ML estimates for known or invented materials (not calculations):

InGaSb (12.5% In)/AlPSb (56.25% Sb) heterojunction, pseudomorphic on InP(001) by ML-HSE06+SOC (remark: this method failed a lab check) => VBO (In0.125Ga0.875Sb relative to AlP0.4375Sb0.5625) 1.0 eV
Rh2ZnIn in P4/mmm by ML-r2SCAN => formation energy from the elements -0.5 eV/atom
ZnGa2SiN4 in I-42m by ML-r2SCAN => static dielectric constant 10
TiSi2(010) (Cmcm) on CaMg2N2(0001) by ML-r2SCAN+rVV10 (remark: this method failed a lab check) => interfacial work of separation 1.5 J/m^2
Ti3Ta3Si4 in Amm2, (122) surface by an ML model of the study of adsorption in HSE06+D4 (starting from r2SCAN's structures) => E_ads of CO (HSE06+D4) -2.9 eV
amorphous Ag15Te76Se9 (at.%) by ML-r2SCAN+rVV10 (remark: a learned potential made the glass) => density 6.3 g/cc
V4CuTa in P4/mcc, (332) surface plane by ML-r2SCAN => work function φ 4.1 eV
glassy SiBaZrON (25.3 at.% Si, 12.2 at.% Ba, 4.6 at.% Zr, 28.9 at.% O and 28.9 at.% N) by ML-r2SCAN+rVV10 (remark: a learned potential made the glass) => formation energy -2.2 eV/atom